compound; space group; case; functional; work function [eV]
Ti2WRh9; P4/mmm; (100) surface; ML-DFT (r2SCAN); 4.49